- Ba21OSe6S8F12 (P-31m): ML-r²SCAN predicted least direct gap slope with log volume 0.36 eV